Estimates, from a fitted model

# ML-estimated thermal conductivity [W m⁻¹ K⁻¹]; ML-estimated Debye temperature [K]; ML-estimated highest zone-centre phonon frequency [cm⁻¹]; ML-estimated enthalpy of formation [eV per atom]
MgCdSi2Sb4 4.20, 240, 350, -0.09
Cs4Mg3O5 1.45, 250, 580, -2.1
Al2Se0.24S2.76 2.23, 420, 510, -1.3
Ba0.94Sr0.06F2 4.24, 280, 280, -4.2
RePt2 52, 350, 180, -0.15
ZnAsSe3 1.29, 200, 300, -0.36
Sc0.1B0.9N 17.5, 990, 1500, -1.3
ZnBiSO 1.44, 230, 530, -1.0
RbB0.2Sb3.8F13 0.75, 200, 690, -2.5
CeY4SbAs2O7 2.07, 350, 650, -3.1
ZnSn0.7Si0.3As2 3.39, 300, 380, -0.25
RbPH6O3F6 0.75, 260, 2600, -2.0
AsFFe2 3.41, 310, 350, -0.9
Fe2HfSe4 1.60, 200, 270, -0.8
germanous oxide (GeO) 6.4, 380, 570, -1.4
W0.47Mo0.53B2 52, 670, 900, -0.37
TaMn2Te2 2.55, 180, 240, -0.35
NaNd0.1Bi0.9Te2 0.53, 170, 150, -0.60
TlBi0.62Sb0.38Te2 0.79, 160, 110, -0.25
Ta8.1Mo0.9Co2O6 5.3, 340, 570, -1.5
LiY0.3Lu0.7F4 3.88, 370, 500, -4.0
Cs1.996Ag0.004O2 0.91, 140, 760, -1.2
Rb3EuCl6 1.08, 150, 250, -2.3
Sm0.08Y0.92B5.7 (Pm-3m, no. 221) 39.8, 680, 1300, -0.45
Ti0.75Al0.25N 35.5, 890, 630, -1.7
RbBiTe2 0.68, 160, 130, -0.61
Ge2Mn3Se6 2.73, 200, 310, -0.60
Zn0.8148Cd0.0252Be0.04Mg0.12Se 3.33, 270, 400, -0.9
Rb2As2PbO7 1.14, 250, 870, -1.7
CoOCl 6.2, 290, 720, -1.0
TiSSb 2.88, 370, 350, -1.0
Dy6Sb2Os 2.54, 210, 180, -0.74